These calculated values have been blurred a little, so none is exact

garnet Y3Al5O12, interstitial K diffusion, +1 charge state by approximate r2SCAN meta-GGA (remark: 1 of the search's elastic bands or relaxations gave no result, which could hide a lower path) → 3D migration barrier 0.41 eV
cubic boron nitride, O(N)-C(B) by approximate HSE06 hybrid DFT → Eb for (C(B)–O(N))^+2 from C(B)^+1 + O(N)^+1 (> 0 is attractive) -1.83 eV
monoclinic hafnium dioxide (#14), Zr(Hf)-Al(Hf) by approximate HSE06 hybrid DFT (remark: the host may rearrange around Al_Hf–Zr_Hf(+1)) → (+1/0) donor level above the valence band 0.82 eV
zinc blende ZnS, interstitial Ni diffusion, +1 charge state, unpaired electrons: 1 by approximate r2SCAN meta-GGA (remark: The lowest form's or the saddle's largest moves, in the smaller cell and then in HSE06, add up to over 0.8 Å, so HSE06's value is less sure) → 3D migration barrier 0.52 eV
α-aluminium oxide, V(Al)-La(Al) by approximate HSE06 hybrid DFT (remark: La_Al–v_Al(+2) can rearrange into a lower defect; the host may rearrange around La_Al–v_Al(+2); La_Al–v_Al(0) can rearrange into a lower defect; the host may rearrange around La_Al–v_Al(0); La_Al–v_Al can rearrange into a lower defect) → (+2/0) transition level above the valence band 0.78 eV
AlN (aluminium nitride), Zn(Al)-Li(Al) by approximate HSE06 hybrid DFT → Eb for neutral defects (> 0 is attractive) 0.21 eV
orthorhombic Si2N2O (disilicon dinitride oxide) (#36), H(i)-V(Si) by approximate HSE06 hybrid DFT (remark: v_Si–H_i(-3) may not be converged) → (-2/-3) triple acceptor level above the valence band 3.23 eV
Si (elemental silicon), In(Si)-Au(Si) by approximate HSE06 hybrid DFT → Eb for neutral defects (> 0 is attractive) 1.69 eV